ML estimates (not calculations):

When S-site F in Ba6Se5S (C2/m, No. 12) is calculated with ML-hybrid DFT (HSE06) (remark: further charges may be stable), the transition level ε(+/0) measured from the VBM is 2.87 eV.
When O-site Cl in C19H20O (Cmc2_1, No. 36) is calculated with ML-hybrid DFT (HSE06) (remark: further charges may be stable), the transition level ε(+/0) measured from the VBM is 0.85 eV.
We ran ML-DD-RSH-CAM on interstitial Na in KNaLiBiO4 (P2/c, No. 13) (remark: further charges may be stable) and found that its transition level ε(+/0) measured from the VBM is 4.06 eV.
When O-site Y in orthorhombic antimony sesquioxide (Pccn, No. 56) is calculated with ML-r²SCAN with HSE06 band edges (remark: further charges may be stable), the transition level ε(+/0) measured from the VBM is 2.19 eV.
We ran ML-hybrid DFT (HSE06) on S-site P in Hf2TiS6 (C2/m, No. 12) (remark: further charges may be stable) and found that its transition level ε(+/0) measured from the VBM is 0.41 eV.
When a vacant P site in nickel(II) metaphosphate (C2/c, No. 15) is calculated with ML-hybrid DFT (HSE06) (remark: further charges may be stable), the transition level ε(+/0) measured from the VBM is 1.55 eV.
When a vacant Si site in RbLi3SiO4 (I4_1/a, No. 88) is calculated with ML-r²SCAN with HSE06 band edges (remark: further charges may be stable), the transition level ε(+/0) measured from the VBM is 1.91 eV.
When N on O's site in La2TiBi2TeO11 (Imma) is calculated with ML-hybrid DFT (HSE06) (remark: further charges may be stable), the transition level ε(+/0) measured from the VBM is 0.96 eV.
We ran ML-r²SCAN+rVV10 with HSE06 band edges on a vacant In site in MgAuInSe3 (C2, No. 5) (remark: further charges may be stable) and found that its transition level ε(+/0) measured from the VBM is 0.43 eV.
We ran ML-hybrid DFT (HSE06) on Y vacancy in Ba2YNbO6 (Pn-3) (remark: further charges may be stable) and found that its transition level ε(+/0) measured from the VBM is 1.33 eV.
When a Se antisite on the Ca site in Ca3Bi2Se6 (R-3m, No. 166) is calculated with ML-DD-RSH-CAM (remark: further charges may be stable), the transition level ε(+/0) measured from the VBM is 0.34 eV.
When a vacant Cl site in ErGd2O4Cl (P4/mmm, No. 123) is calculated with ML-r²SCAN with HSE06 band edges (remark: further charges may be stable; 4f levels left out), the transition level ε(+/0) measured from the VBM is 4.05 eV.
When a vacant S site in LaIrS3 (Pnma, No. 62) is calculated with ML-r²SCAN+rVV10 with HSE06 band edges (remark: further charges may be stable), the transition level ε(+/0) measured from the VBM is 0.47 eV.
When Sc-site Zr in scandium orthoniobate (P2/c, No. 13) is calculated with ML-r²SCAN with HSE06 band edges (remark: further charges may be stable), the transition level ε(+/0) measured from the VBM is 4.42 eV.
When Ca-site Mn in tricalcium diantimonide (Pnma, No. 62) is calculated with ML-hybrid DFT (HSE06) (remark: further charges may be stable), the transition level ε(+/0) measured from the VBM is 0.01 eV.
When S-site N in gallium monosulfide (P6_3/mmc, No. 194) is calculated with ML-r²SCAN+rVV10 with HSE06 band edges (remark: further charges may be stable), the transition level ε(+/0) measured from the VBM is 0.08 eV.
We ran ML-hybrid DFT (HSE06) on Cd-site Gd in Ag2CdGeTe3Se (Cm, No. 8) (remark: further charges may be stable; 4f levels left out) and found that its transition level ε(+/0) measured from the VBM is 0.64 eV.
When Sb-site Se in anti-La2O3-type Mg3Sb2 is calculated with ML-r²SCAN+rVV10 with HSE06 band edges (remark: further charges may be stable), the transition level ε(+/0) measured from the VBM is 0.60 eV.
We ran ML-r²SCAN with HSE06 band edges on Hg-site La in AgCuHgSiS4 (I-4, No. 82) (remark: further charges may be stable) and found that its transition level ε(+/0) measured from the VBM is 1.43 eV.
We ran ML-hybrid DFT (HSE06) on O-site C in Sr9Ga6SnO20 (I4/mmm, No. 139) (remark: further charges may be stable) and found that its transition level ε(+/0) measured from the VBM is 2.07 eV.
When a vacant O site in Na6LaSb3O9F6 (P-3, No. 147) is calculated with ML-DD-RSH-CAM (remark: further charges may be stable), the transition level ε(+/0) measured from the VBM is 4.39 eV.
We ran ML-r²SCAN with HSE06 band edges on interstitial Cu in ZnB2O4 (I-42d) (remark: further charges may be stable) and found that its transition level ε(+/0) measured from the VBM is 5.13 eV.
When Nb-site W in Ca2LaNbO6 (Pc, No. 7) is calculated with ML-r²SCAN with HSE06 band edges (remark: further charges may be stable), the transition level ε(+/0) measured from the VBM is 3.98 eV.
We ran ML-r²SCAN with HSE06 band edges on P-site C in BaP8 (P-1, No. 2) (remark: further charges may be stable) and found that its transition level ε(+/0) measured from the VBM is 0.12 eV.
We ran ML-hybrid DFT (HSE06) on interstitial F in ZnSb2F12 (P-43m) (remark: further charges may be stable) and found that its transition level ε(+/0) measured from the VBM is 1.44 eV.
We ran ML-hybrid DFT (HSE06) on Ag-site Sr in maricite-type AgMgVO4 (remark: further charges may be stable) and found that its transition level ε(+/0) measured from the VBM is 2.74 eV.
We ran ML-r²SCAN with HSE06 band edges on Cr on Ga's site in GaAlO3 (Pna21) (remark: further charges may be stable) and found that its transition level ε(+/0) measured from the VBM is 2.66 eV.
When a vacant H site in FrRbH2 (P4/mmm, No. 123) is calculated with ML-DD-RSH-CAM (remark: further charges may be stable), the transition level ε(+/0) measured from the VBM is 3.15 eV.
When Cu-site Co in LiCuCO3 (P2_1/c, No. 14) is calculated with ML-r²SCAN with HSE06 band edges (remark: further charges may be stable), the transition level ε(+/0) measured from the VBM is 1.13 eV.
When interstitial Rb in Rb7TaO6 (R3) is calculated with ML-DD-RSH-CAM (remark: further charges may be stable), the transition level ε(+/0) measured from the VBM is 5.17 eV.
When a vacant Ga site in CdGaAsS (R3m, No. 160) is calculated with ML-hybrid DFT (HSE06) (remark: further charges may be stable), the transition level ε(+/0) measured from the VBM is 0.72 eV.
When Sc on Mg's site in Mg3BN3 (P63/mmc) is calculated with ML-r²SCAN with HSE06 band edges (remark: further charges may be stable), the transition level ε(+/0) measured from the VBM is 2.38 eV.